# Surrogate-model predictions

| Compound | Symmetry | Case | Functional | Remark | Result |
|---|---|---|---|---|---|
| monoclinic Co12HfNb2Os2Ta2 | C2/m, #12 | neutral niobium vacancy defect, μ_Nb at the Nb-rich limit | ML-r2SCAN | - | E_f 2.95 eV |
| monoclinic BN2Na3 | P21/c, #14 | (001) facet | ML-r2SCAN+rVV10 | - | IP 2.50 eV |
| amorphous Si0.6Sn0.4O2 | - | - | ML-r2SCAN+rVV10 | a learned potential made the glass | E 73 GPa |
| SrPt5 | P6/mmm | - | ML-r2SCAN | - | plasma energy 4.99 eV |
| CsOH | Cmc21 | (010) surface | ML-r2SCAN | - | IP 3.77 eV |
| monoclinic Ga2GeSbTe6 | P21/c, #14 | - | ML-r2SCAN+rVV10 | - | ΔHf -0.20 eV atom⁻¹ |
| In0.5Al0.375Ga0.125As/In0.625Ga0.375As on InP(001) | - | - | ML-HSE06 + SOC | this method failed a lab check | valence-band offset (In0.5Al0.375Ga0.125As minus In0.625Ga0.375As) -0.23 eV |
| monolayer α-In2Se3 (tetrahedral In down) on NiSi2(111) | - | - | ML-r2SCAN+rVV10 with HSE06 band edges | this method failed a lab check | n-SBH 0.51 eV |
| monoclinic CuMnS2 | Cm, #8 | - | ML-PBEsol | - | predicted band gap 0.00 eV |
| tetragonal F7NiTl3 | P4/mbm, #127 | - | ML-r2SCAN+U+rVV10 | - | me* 0.99 mₑ |
| Ca(111)/FeSi-structured RhSi(110) interface | - | - | ML-r2SCAN+rVV10 | this method failed a lab check | work of separation 2.48 J m⁻² |
| tetragonal ordered Cl1.25I1.5Br1.25P | P-4b2, #117 | (221) facet, from the bulk band edges | ML-HSE06 | - | IP 6.63 eV |